# Neural-network predictions for known or invented materials (not calculations)

[ML-r²SCAN] YAg2 (Pnma): R(450 nm) = 46.4 %
[ML-r²SCAN] YCo4P2 (P42/mnm, #136): reflectivity at the dip = 47.2 %
[ML-r2SCAN shifted to the HSE06 gap] Rb3TiF7 (P4/mbm, #127): c-axis refractive index at 589 nm = 1.51
[ML-r²SCAN] ZrGaGePt3 (Cmmm, #65): width of the hyperbolic region = 0.000 eV